formula & symmetry & theory & estimated bandgap [eV] \\
\hline
triclinic BaH$_{2}$Te$_{2}$O$_{8}$ & P-1, triclinic & ML-DFT-HSE06 & 4.2 \\
CeCs2I6 & Fm-3m & ML-DFT-HSE06 & 1.7 \\
orthorhombic BaMg$_{2}$Si$_{2}$O$_{7}$ & Cmcm, orthorhombic & ML-DFT-HSE06 & 6.1 \\
orthorhombic B$_{16}$Te$_{3}$H$_{14}$SeN$_{2}$ & Ima2, orthorhombic & ML-DFT-HSE06 & 2.5 \\
Cs2LiGdCl6 & Fm-3m & ML-DFT-HSE06 & 6.2 \\
Sr4MnO5 & R-3m & ML-DFT-HSE06 & 3.8 \\
tetragonal Na$_{2}$SrSiSe$_{4}$ & I-42m, tetragonal & ML-DFT-HSE06 & 3.1 \\
MgGa3GeN5 & Cmc21 & ML-DFT-HSE06 & 3.2 \\
monoclinic Ca$_{5}$Ti$_{3}$Nb$_{10}$Ge$_{2}$O$_{40}$ & P2$_{1}$/m, monoclinic & ML-G0W0 with spin-orbit coupling & 4.2 \\
Sc7Cr8In9F47 & P-1 & ML-DFT-HSE06 & 1.5 \\
orthorhombic Ag$_{2}$O$_{3}$ & Cmmm, orthorhombic & ML-DFT-HSE06 & 1.4 \\
tetragonal RbTa$_{3}$H$_{3}$Se & P-42m, tetragonal & ML-DFT-HSE06 & 0.0 \\